Surrogate-model predictions

Compound  Method  Remark  Work of separation [J/m²]
C2/c LiTa₃O₈(110) grown on Fm3̄m Rb₂SnCl₆(110)  ML-estimated r2SCAN+rVV10  -  0.31
R3̄ BaSnF₆(101̄0) grown on R3̄m B₆O(011̄2)  ML-estimated r2SCAN+rVV10  -  1.95
Pm3̄m LaMg(100) grown on I4/mcm Ta₂Ni(211)  ML-estimated r2SCAN+rVV10  -  2.68
Pmmn TaNi3(010) on Cmcm BaPd(010)  ML-estimated r2SCAN+rVV10  -  2.5
Fm-3m NbN(100) on C2/c GdNbO4(110)  ML-estimated r2SCAN+rVV10  this method failed a lab check: work of separation  1.42
I4/mmm TiAl₃(112) grown on Fdd2 TiP₂S₆(100)  ML-estimated r2SCAN+rVV10  this method failed a lab check: work of separation  1.09
Im3̄m Fe(100) grown on P6₃/mcm Hf₅Ge₃(101̄0)  ML-estimated r2SCAN+rVV10  -  3.93
P6/mmm NbAu₂(112̄0) grown on Pa3̄ CoS₂(100)  ML-estimated r2SCAN+rVV10  -  2.26
Pm-3m YZn(100) on Im-3m Na(100)  ML-estimated r2SCAN+rVV10  -  1.09
Im3̄m W(111) grown on P2₁/m In₆S₇(001)  ML-estimated r2SCAN+rVV10  this method failed a lab check: work of separation  2.63
Pm3̄m KZnF₃(110) grown on P2₁/m TiS₃(001)  ML-estimated r2SCAN+rVV10  -  0.24
I-42m V3S(110) on Pm-3m MgAg(110)  ML-estimated r2SCAN+rVV10  -  2.01